Estimates, from a fitted model

Columns: ML-estimated band gap [electron-volts]; ML-estimated melting point [kelvin]; ML-estimated formation enthalpy per atom [eV/atom]; ML-estimated thermal conductivity [W/(m K)]
SrZrO₂.₅S₀.₅ is 3.90 2400 -3.4 4.09
WSe₁.₇₆S₀.₂₄ (space group No. 194) is 1.68 1600 -0.67 22.6
HfHg3(OBr3)2 is 2.77 690 -1.2 0.384
Ni4S3N2O18 is 3.80 960 -1.2 2.97
Bi₂Te₉Ge₃ is 0.31 820 -0.17 0.66
CrOCl₀.₀₄F₀.₉₆ (space group No. 59) is 3.05 1700 -2.6 7.9
Rb₃AlP₂ is 1.58 1000 -0.64 1.06
Pb₀.₇Sr₀.₃Se is 1.11 1300 -1.0 0.89
Eu₄ZnCo₂Te₂O₁₃ is 2.51 1500 -2.3 2.42
Sr₀.₈Mg₀.₂Ga₂Te₄ is 1.12 1100 -0.8 0.91
NaYSe2 is 3.23 1700 -1.9 3.12
LiGaGeTeS₃ is 2.54 1000 -0.78 2.04
RbAg₂AsS₄ is 2.43 890 -0.45 0.486
MnPTe₃ is 1.33 930 -0.26 3.39
Sr3Sb2 is 1.20 1700 -1.1 1.31
KYbZnS₃ is 2.47 1400 -1.7 1.84
Rb2NaAlSb2Se6 is 1.74 860 -0.9 0.468
KPtCl₃ is 2.20 660 -1.2 1.04
CdH5C4Cl2N3 is 4.09 510 -0.17 1.40
KCuPH₂S₄.₉₅O₀.₀₅ (space group No. 14) is 2.61 660 -0.55 0.90
CsMn₀.₉₉V₀.₀₁Bi (space group No. 129) is 0.49 990 -0.33 2.08
Ge₃Bi₄Se₆S₆ is 1.11 940 -0.36 0.73
Lu₂Sn₁.₉₉Zr₀.₀₁O₇ is 4.80 2200 -2.9 2.20
SrTe₂ is 1.24 1400 -1.3 1.42